Values estimated by a neural network for known or invented materials (not simulated directly)

With ML-DFT-r2SCAN, we obtain for Sr5Co4N5 in No. 139 a λ at the reflectance dip of 545 nm.